ML-r²SCAN gives MnGe2Se4 (Ama2) an electron band mass of 0.6 m0.
ML-r²SCAN predicts that ordered KNa₃Zn₀.₅Hg₀.₅RhBr₈ (P2₁/c) has an electron band mass of 4 m0.
ML-r2SCAN+rVV10 predicts that ordered Ca₃MgI₃.₂Br₄.₈ (Pmc2₁) has an electron band mass of 0.7 m0.
ML-r2SCAN+rVV10 predicts that yttrium orthoarsenate (P2₁/c) has an electron band mass of 0.5 m0.
ML-r2SCAN+rVV10 predicts that CsSn₂US₅ (Immm) has an electron band mass of 8 m0.
ML-r2SCAN+rVV10 predicts that SrLaCuSe₃ (Cmcm) has an electron band mass of 0.7 m0.
ML-r²SCAN gives AlZn3GaO6 (R3m) an electron band mass of 0.3 m0.
ML-r2SCAN+rVV10 gives Se₁₈H₁₄F₄N₂O₂ (P1̄) an electron band mass of 1.3 m0.
ML-r²SCAN gives KNaGdScS₄ (P2₁/c) an electron band mass of 0.9 m0.
ML-r2SCAN+rVV10 predicts that Cs₄Ce₃YTe₈ (R3̄m) has an electron band mass of 7 m0.
ML-r2SCAN+rVV10 gives K7Sc4Br3O8 (I4/mmm) an electron band mass of 0.7 m0.
ML-r2SCAN+U gives AgVF₅ (C2/c) an electron band mass of 10 m0.
ML-r²SCAN predicts that RhSiSbO₆ (P3̄1c) has an electron band mass of 1.7 m0.
ML-r2SCAN+U gives Rb₂ZnI₂Br₂ (I4/mmm) an electron band mass of 0.4 m0.
ML-r2SCAN+U predicts that AgZnNiF₆ (P1) has an electron band mass of 4 m0.
ML-r2SCAN+rVV10 gives C₈H₈F₄I₂As₂ (P2₁/c) an electron band mass of 3 m0.